{"formula": "amorphous Ge42In11Te47", "xc": "ML-r2SCAN+rVV10", "remark": "a learned potential made the glass", "energy of formation ΔE_f [eV/atom]": 0.0}
{"formula": "Si-Mg-B-O-N glass (cation ratio Si:Mg:B = 62:33:5, N/(N+O) = 0.54)", "xc": "ML-r2SCAN+rVV10", "remark": "a learned potential made the glass", "energy of formation ΔE_f [eV/atom]": -1.9}
{"formula": "amorphous 80.4SiO₂-8.7La₂O₃-10.9ZnO (mol%)", "xc": "ML-r2SCAN+rVV10", "remark": "a learned potential made the glass", "energy of formation ΔE_f [eV/atom]": -3.0}
{"formula": "a-Si₀.₆₆Al₀.₃₄O₁.₃₃₁N₀.₃₃₃", "xc": "ML-r2SCAN+rVV10", "remark": "a learned potential made the glass", "energy of formation ΔE_f [eV/atom]": -2.6}
{"formula": "amorphous Sb59Ge32Te9", "xc": "ML-r2SCAN+rVV10", "remark": "a learned potential made the glass", "energy of formation ΔE_f [eV/atom]": 0.1}
{"formula": "amorphous 44.9Al₂O₃-43.5TiO₂-11.6SiO₂ (mol%)", "xc": "ML-r2SCAN+rVV10", "remark": "a learned potential made the glass", "energy of formation ΔE_f [eV/atom]": -3.2}
{"formula": "a-C₅₄W₄₆ (2.180 g/cc)", "xc": "ML-r2SCAN+rVV10", "remark": "a learned potential made the glass", "energy of formation ΔE_f [eV/atom]": 0.4}
{"formula": "amorphous 34.1In₂O₃-38.5WO₃-14.1Ga₂O₃-13.3SnO₂ (mol%)", "xc": "ML-r2SCAN+rVV10", "remark": "a learned potential made the glass", "energy of formation ΔE_f [eV/atom]": -2.0}
{"formula": "Fe₉₂B₄Ti₄ metallic glass", "xc": "ML-DFT (r2SCAN)", "remark": "a learned potential made the glass", "energy of formation ΔE_f [eV/atom]": 0.1}
{"formula": "a-Si₀.₈₉Al₀.₀₆Ba₀.₀₅O₁.₂₈N₀.₄₂₇", "xc": "ML-r2SCAN+rVV10", "remark": "a learned potential made the glass", "energy of formation ΔE_f [eV/atom]": -2.4}
{"formula": "a-Si₀.₄₈Sr₀.₃₆Ca₀.₁₆O₀.₆₀₆N₀.₅₈₂", "xc": "ML-r2SCAN+rVV10", "remark": "a learned potential made the glass", "energy of formation ΔE_f [eV/atom]": -2.2}
{"formula": "Si-B-O-N glass (cation ratio Si:B = 59:41, N/(N+O) = 0.28)", "xc": "ML-r2SCAN+rVV10", "remark": "a learned potential made the glass", "energy of formation ΔE_f [eV/atom]": -2.2}
{"formula": "Zr₇₁B₂₉ metallic glass (2.301 g/cc)", "xc": "ML-r2SCAN+rVV10", "remark": "a learned potential made the glass", "energy of formation ΔE_f [eV/atom]": -0.1}
{"formula": "Co₆₆B₂₀Ti₈Zr₆ metallic glass", "xc": "ML-DFT (r2SCAN)", "remark": "a learned potential made the glass", "energy of formation ΔE_f [eV/atom]": -0.1}
{"formula": "amorphous Ge38S48Te14", "xc": "ML-r2SCAN+rVV10", "remark": "a learned potential made the glass", "energy of formation ΔE_f [eV/atom]": -0.2}
{"formula": "amorphous Si70Pb30 oxide", "xc": "ML-r2SCAN+rVV10", "remark": "a learned potential made the glass", "energy of formation ΔE_f [eV/atom]": -2.6}